A fitted model's guesses (not calculations).

formula	symmetry	method	estimated band gap [eV]
NaBaGeTaS6	P21	ML-HSE06	2.0
BaCuInP2	C2/m	ML-HSE06	0.7
LiNH2	P21212	ML-HSE06	4.7
Ni3CoV	Imma	ML-HSE06	0.0
Ca2Al2SiO7	P21	ML-HSE06	6.2
ordered Sn0.5Ge0.5F3	Fm-3m	ML-HSE06	5.0
GeSnTeS3	P63/mcm	ML-HSE06	0.4
Al2Ge3N4	P21	ML-HSE06	1.4
Sr7SiBi3As2P	P21	ML-HSE06	1.1
NaTl3Lu2Mg3Zn3Mn2S13	P3m1	ML-HSE06	2.2
Sr2Ge3O8	P63mc	ML-HSE06	4.1
Na2AlSn3ON5	P31	ML-HSE06	2.2
K2Zr4InN7	I4/mmm	ML-HSE06	1.8
CoHBr3Cl	I-4m2	ML-HSE06	1.4
Y4Sb2C3S3	C2/c	ML-HSE06	0.3
Ba7Bi(BO3)6	R-3	ML-HSE06	1.0
Ca2RuO5	P4/mmm	ML-G0W0 with spin-orbit coupling	1.3
RbAl(NH2)4	C2221	ML-HSE06	4.5
W4S9	Fd-3m	ML-evGW0	1.5
C9H11MnAs9O2	C2/c	ML-HSE06	2.5
Y3Hf2ScAlC3	Cmmm	ML-HSE06	0.0
Sn2In2S3	I213	ML-G0W0 with spin-orbit coupling	0.7
W3TeO5	Cm	ML-DD-RSH-CAM with spin-orbit coupling	0.9
Cs2ThBr6	C2/c	ML-HSE06	4.9
RhNiS2	Pmna	ML-HSE06	0.0
AuMo3Te3	P63/m	ML-HSE06	0.0
BaIr2Ge2	Fddd	ML-HSE06	0.0
SnH6S2Cl6	C2/m	ML-HSE06	3.8
Cs20As4PoS15F8	Cm	ML-HSE06	2.4
Ag4GaTa3O12	P21/m	ML-HSE06	0.0
Cs2TaSeBr5	I4mm	ML-HSE06	2.5
Li2SnF6	P42/mnm	ML-HSE06	7.7